Approximate values from a learned model for possibly hypothetical materials

We ran ML-HSE06 with spin–orbit coupling on GaAs0.5Sb0.5/Al0.25Ga0.75As0.8125Sb0.1875 on In0.25Al0.75As(001) (remark: this method failed a lab check) and found that its valence band step from Al₀.₂₅Ga₀.₇₅As₀.₈₁₂₅Sb₀.₁₈₇₅ to GaAs₀.₅Sb₀.₅ is 0.43 eV.